Surrogate-model predictions for materials that may not exist (not first-principles results):

* a-(Al2O3)0.302(Y2O3)0.248(SiO2)0.45: ML-r2SCAN (remark: a learned potential made the glass) formation energy -3.3 eV/atom
* Al (001)/SrMoO4 (112): ML-r2SCAN+rVV10 with HSE06 band edges electron barrier 0.6 eV
* a-Si9Te81S10: ML-r2SCAN+D3 (remark: a learned potential made the glass) formation energy 0.0 eV/atom
* ScMnSn [P-62m], (10-10) surface: ML-r2SCAN surface energy 1.3 J/m²
* Mn2Co3Zn3(111) [Pmmm, orthorhombic]: an ML model of the study of adsorption in HSE06 (starting from r2SCAN's structures) adsorption energy of S by HSE06 -2.2 eV
* copper containing dissolved barium at 850 kelvin: ML-r2SCAN free energy of segregation to grain boundaries -2.3 eV
* KMgBr3 [P63/mmc]: an ML model of an optimally tuned hybrid with spin-orbit coupling estimated band gap 6.8 eV
* NbIr/AlAs (001) contact: ML-r2SCAN interface energy 1.0 J/m²
* CsRbC2O4 [P2_1/c, monoclinic], O vacancy migration, ion charge: -2, path: the easiest: ML-r2SCAN on a learned potential's paths migration barrier 0.6 eV
* AcF3 (actinium trifluoride) [Pnma, orthorhombic], (121) face: ML-r2SCAN surface energy 0.7 J/m²
* K3ReO5 [P-42_1m, tetragonal]: ML-r2SCAN0 static permittivity 7
* RbBe4P3 [P4/mmm, tetragonal], at a temperature of 300 K: ML-r2SCAN isotopically pure lattice thermal conductivity 9 W/(m K)
* Mg2CrN3 [Cmc21], neutral N vacancy, N-rich: ML-r2SCAN defect formation energy 2.2 eV
* MoRh3/InAlP2 (001) contact: ML-r2SCAN interface energy 0.1 J/m²
* CdAl2S4 (cadmium aluminum sulfide) [I-4, tetragonal], Al vacancy (V_{Al}): ML-r2SCAN+rVV10 with HSE06 band edges (remark: further charges may be stable) transition level above valence band (0/-1) 1.7 eV
* Pm-3m SrTl(100) on I41/amd TiO2(112): ML-r2SCAN+rVV10 with HSE06 band edges (remark: this method failed a lab check) electron barrier 0.1 eV